Surrogate-model predictions for materials that may not exist (not calculations)

When LaLuO3/AgTaO3 on SrTiO3(001) is calculated with an ML model of a dielectric-dependent hybrid+SOC (remark: this method failed a lab check), the electron barrier from the first layer into the second is -3.22 eV.